Crystal, Space group, Case, Functional, Remark, Result
monoclinic K₃MgTe₃ (010) surface, C2/c, -, ML-r2SCAN+rVV10, -, E_vac − E_VBM 3.64 eV
Be8GeSi2As2Se7, Pmn21, "(110) surface, from the bulk band edges", ML-HSE06, -, E_vac − E_VBM 5.27 eV
orthorhombic Co₃AuS (131) surface, Cmcm, -, ML-r2SCAN+rVV10, -, surface formation energy 1.24 J m⁻²
amorphous S₅₅Sb₂₁Se₁₄Ga₁₀, -, -, ML-r2SCAN+D3, a learned potential made the glass, energy of formation per atom -0.22 eV/atom
monoclinic LiCa₂In₂Si₂ (111) surface, C2/m, -, ML-r2SCAN, -, E_vac − E_F 3.43 eV
Ac3Pa2Sn3Ir2Au5, P4/mmm, -, ML-r2SCAN, -, modulus of rigidity (G) 33.6 GPa
triclinic CaV(BO₃)₂, P-1, for T = 300 K, ML-r2SCAN+U, -, monoisotopic lattice thermal conductivity 8.6 W/m-K
amorphous La₀.₄₆Ta₀.₃₁Zr₀.₂Si₀.₀₃O₁.₄₇N₀.₃, -, -, ML-r2SCAN+rVV10, a learned potential made the glass, mass density (ρ) 6.79 g/cc